Surrogate-model predictions

Crystal  Theory  Remark  Work of separation [J/m²]
tetragonal Pr2O2Te(101)/orthorhombic CaSO4(001) junction  surrogate r²SCAN+rVV10  -  0.41
cubic TiC(100)/hexagonal SrAgP(10-12) junction  surrogate r²SCAN+rVV10  this method failed a lab check: work of separation  1.38
orthorhombic InS(010)/wurtz-stannite Cu2HgSiS4(010) junction  surrogate r²SCAN+rVV10  -  0.38
hexagonal V2AlC(0001)/B2 TiRe(100) junction  surrogate r²SCAN+rVV10  -  5.83
orthorhombic P(010)/cubic SiC2N4(110) junction  surrogate r²SCAN+rVV10  -  0.15
orthorhombic Pt2Ge3(100)/hexagonal AuSn(10-11) junction  surrogate r²SCAN+rVV10  -  2.14
Pm-3m ScPt(110) on P63/mmc Hf(0001)  surrogate r²SCAN+rVV10  -  3.38
Pm-3m YMg(100) on Fm-3m ZrC(100)  surrogate r²SCAN+rVV10  -  2.16
cubic Fe(110)/hexagonal KSnAs(10-10) junction  surrogate r²SCAN+rVV10  this method failed a lab check: work of separation  1.51
monoclinic NbTe2(20-1)/monoclinic PbTi3O7(001) junction  surrogate r²SCAN+rVV10  this method failed a lab check: work of separation  0.45
rock-salt LiI(100)/trirutile MgSb2O6(100) junction  surrogate r²SCAN+rVV10  -  0.47
bcc Li(100)/AlB2-type ThNi2(0001) junction  surrogate r²SCAN+rVV10  -  2.41
Pm-3m LaPd3(110) on P63/mmc SrIn2P2(10-10)  surrogate r²SCAN+rVV10  this method failed a lab check: work of separation  1.78
Pnma SrNbO3(101) on Pm-3m YPd3(100)  surrogate r²SCAN+rVV10  -  2.66
I-42d CuInTe2(103) on I41/amd CaCrO4(101)  surrogate r²SCAN+rVV10  -  0.69
tetragonal K2MgH4(001)/tetragonal ZnGeAs2(100) junction  surrogate r²SCAN+rVV10  -  0.66
Sr(111)–NaCl(001) interface  surrogate r²SCAN+rVV10  this method failed a lab check: a work of adhesion's change between two substrates  0.29
Immm K2PtS2(011) on Fd-3m Ge(100)  surrogate r²SCAN+rVV10  -  0.45
fluorite-type PrH2(111)/trigonal Ti2O(01-11) junction  surrogate r²SCAN+rVV10  -  1.65
bcc W(110)/olivine-type BeAl2O4(101) junction  surrogate r²SCAN+rVV10  this method failed a lab check: work of separation  2.14
hexagonal Ta4AlC3(0001)/cubic ZrO2(111) junction  surrogate r²SCAN+rVV10  this method failed a lab check: work of separation  1.82
Fm-3m ThGe(100) on Pbcm CaNb2O4(100)  surrogate r²SCAN+rVV10  this method failed a lab check: work of separation  1.37
P63/mmc Ti2AlC(0001) on Pnma BaCu2S2(101)  surrogate r²SCAN+rVV10  this method failed a lab check: work of separation  2.83
rhombohedral MgTiO3(0001)/trigonal SrMg2Bi2(0001) junction  surrogate r²SCAN+rVV10  -  1.68
I4/mmm Y2BiO2(001) on Fm-3m Th(110)  surrogate r²SCAN+rVV10  -  2.29
orthorhombic AlGaN2(010) [wurtzite (10-10)]/hexagonal Na3Sb(0001) junction  surrogate r²SCAN+rVV10  -  0.93
cubic Ir(100)/hexagonal BaNiO3(10-10) junction  surrogate r²SCAN+rVV10  this method failed a lab check: work of separation  0.67
Pm-3m ScF3(110) on F-43m TiPtGe(100)  surrogate r²SCAN+rVV10  -  1.07
Cmcm TaB(001) on P63/mmc Ru2B3(10-10)  surrogate r²SCAN+rVV10  -  4.87
tetragonal HfSiS(001)/monoclinic SrSiO3(11-1) junction  surrogate r²SCAN+rVV10  this method failed a lab check: work of separation  0.76
Fm-3m Al(100) on Ibam Na3AgO2(001)  surrogate r²SCAN+rVV10  this method failed a lab check: work of separation  0.47
fcc Ni(111)/tetragonal NbAs(001) junction  surrogate r²SCAN+rVV10  -  4.6